Calculated results with some random noise added

Calculations on the V_{S} defect in zinc-blende ZnS (F4̄3m, cubic) with approximate HSE06 yield a trap level Et − Ev (-1/-2) of 3.46 eV. With approximate HSE06, we obtain for interstitial argon diffusion in ZnO (neutral charge state) a migration barrier in the (0 0 1) plane of 0.53 eV. Calculations on the Si_{Hf}-V_{Hf} associate in monoclinic HfO₂ (P2₁/c, monoclinic) with approximate HSE06 (remark: Si_Hf–v_Hf(-4) may not be converged; Si_Hf–v_Hf can rearrange into a lower defect) yield a trap level Et − Ev (-3/-4) of 1.87 eV. With approximate r2SCAN, we obtain for interstitial sodium diffusion in α-quartz SiO₂ (1+ charge state) a migration energy barrier along the [0 0 1] direction of 0.21 eV. Calculations on the N_{O}-V_{O} associate in zircon-type ZrSiO₄ with approximate HSE06 (remark: N_O–v_O(+4) may not be converged) yield a trap level Et − Ev (+4/+3) of 0.46 eV. With approximate HSE06, we obtain for the N_{O}-Sr_{Zr} associate in baddeleyite (ZrO₂) (remark: N_O–Sr_Zr(0) has rearranged away from the named sites; the host may rearrange around N_O–Sr_Zr(0)) an Eb (N_{O}⁺² + Sr_{Zr}⁻² -> (N_{O}–Sr_{Zr})⁰, energy cost of separating the pair) of 1.14 eV. With approximate HSE06, we obtain for W on Hf's site next to interstitial O in HfZrO4 (Pc) (an ordered alloy) an Eb (neutral defects, energy cost of separating the pair) of 2.85 eV. With approximate HSE06, we obtain for C on S's site next to Se on S's site in 2H-MoS2 (P63/mmc) (remark: C_S–Se_S(-2) has its parts in two layers) an Eb (C_{S}⁻² + Se_{S}⁰ -> (C_{S}–Se_{S})⁻², energy cost of separating the pair) of -0.5 eV. Calculations on the Al_{Si}-Cᵢ associate in 4H-SiC (P6₃mc, hexagonal) with approximate HSE06 yield a trap level Et − Ev (+1/0) of 1.21 eV. With approximate HSE06, we obtain for the Sn_{Ga}-Hᵢ associate in InGaZnO₄ (P2/m, monoclinic) (ordered alloy structure) a trap level Et − Ev (+2/0) of 2.95 eV. Calculations on the La_{Hf}-Si_{Hf} associate in zircon-type HfSiO₄ with approximate HSE06 (remark: the host may rearrange around La_Hf–Si_Hf(+1)) yield a trap level Et − Ev (+1/0) of 0.43 eV. Calculations on the Hf_{Al}-V_{N} associate in AlN with approximate HSE06 yield an Eb (Hf_{Al}⁰ + V_{N}⁻² -> (Hf_{Al}–V_{N})⁻², energy cost of separating the pair) of 3.61 eV. Calculations on the F_{O}-V_{Sn} associate in rutile SnO₂ (P4₂/mnm, tetragonal) with approximate HSE06 (remark: F_O–v_Sn can rearrange into a lower defect; v_Sn(-4) may not be converged; v_Sn can rearrange into a lower defect) yield an Eb (F_{O}⁺¹ + V_{Sn}⁻⁴ -> (F_{O}–V_{Sn})⁻³, energy cost of separating the pair) of 2.94 eV. Calculations on the Cd_{Ga}-Si_{Ga} associate in GaN with approximate HSE06 yield an Eb (p-type limit, EF = Ev, energy cost of separating the pair) of 0.24 eV. With approximate r2SCAN, we obtain for Fe migration by the interstitial mechanism in Y2O3 (Ia-3) (bixbyite, charge +3, unpaired electrons: 5) an Em (3D) of 1.15 eV. With approximate HSE06, we obtain for Ga on Si's site next to interstitial Co in diamond cubic Si (Fd-3m) an Eb (EF = Ev + Eg/2, energy cost of separating the pair) of 0.46 eV. Calculations on C on O's site next to Zr on Ga's site in beta-Ga2O3 (C2/m) with approximate HSE06 (remark: C_O–Zr_Ga(+4) has rearranged away from the named sites; C_O–Zr_Ga(+4) may not be converged) yield a trap level Et − Ev (+4/+1) of 2 eV. Calculations on Si migration by the vacancy mechanism in Ni (Fm-3m) (fcc, on Ni's site, paired with a vacancy of Ni) with approximate r2SCAN yield an Em (3D) of 1.18 eV. With approximate r2SCAN, we obtain for interstitial antimony diffusion in corundum Al₂O₃ (5+ charge state) (remark: In r2SCAN a form with the displaced host atom further from the guest, or the host further rearranged, lies up to 0.7 eV below the lowest compact form) an Em (3D) of 4.12 eV. Calculations on the Si_{Sb}-Te_{Sb} associate in GaSb with approximate HSE06 yield an Eb (p-type limit, EF = Ev, energy cost of separating the pair) of 0.3 eV. With approximate HSE06, we obtain for the P_{Si}-P_{Si} associate in Si₂N₂O (Cmc2₁, orthorhombic) a trap level Et − Ev (+2/0) of 3.39 eV. With approximate HSE06, we obtain for B vacancy in BN (F-43m) (remark: v_B(-3) may not be converged) a trap level Et − Ev (-2/-3) of 3.15 eV. Calculations on interstitial nitrogen diffusion in anatase TiO₂ (3+ charge state) with approximate r2SCAN yield an Em (3D) of 1.52 eV. Calculations on the Al_{La}-Sr_{La} associate in hexagonal La₂O₃ with approximate HSE06 yield an Eb (Al_{La}⁺¹ + Sr_{La}⁻¹ -> (Al_{La}–Sr_{La})⁰, energy cost of separating the pair) of 0.36 eV.